Estimated by a model fitted to DFT

With estimated HSE06 hybrid DFT, we obtain for a complex of a titanium-for-hafnium substitution and the copper interstitial in monoclinic hafnium(IV) oxide a binding energy (positive if they attract) (Ti_Hf(-2) + Cu_i(-1) → Ti_Hf–Cu_i(-3)) of -0.08 eV. With estimated HSE06 hybrid DFT, we obtain for Zr on Ga's site next to interstitial N in wurtzite GaN (P63mc) a binding energy (positive if they attract) (Fermi level at the conduction band's bottom) of 1.51 eV. With ML-estimated HSE06 hybrid DFT, we obtain for a complex of a lithium-for-aluminum substitution and the hydrogen interstitial in α-aluminum(III) oxide (R-3c) a binding energy (positive if they attract) (Li_Al(-1) + H_i(+1) → Li_Al–H_i(0)) of 1.39 eV. With ML-HSE06 hybrid DFT, we obtain for Si on C's site next to a vacancy of C in 4H-SiC (P63mc) a binding energy (positive if they attract) (between neutral defects) of 1.21 eV.